Rough figures, taken from calculations and perturbed at random

crystal  space group  case  theory  location of ε(0/-2) above the valence band edge [eV]
o-HfO2  Pca21  Si-on-Hf substitution and O at an interstitial site on neighbouring sites  approximate HSE06  1.91